| Compound | Symmetry | Theory | Formation energy [eV/atom] |
|---|---|---|---|
| CoMg₃Br₈ | R3̄m, rhombohedral | ML-r2SCAN+U+rVV10 | -1.45 |
| ordered NbV₂In₂Se₄.₅S₁.₅ | R32, rhombohedral | ML-r2SCAN | -0.89 |
| C₆H₁₈N₄O₇S₂ | P1̄, triclinic | ML-r2SCAN+rVV10 | -0.52 |
| CsSb₆Si₆N₁₅F | P6̄, hexagonal | ML-r2SCAN | -0.74 |